Learned estimates of DFT results for known or invented materials (not first-principles results)

1. RbAsI4 (space group C2/m): ML-HSE06 estimated band gap 2.15 eV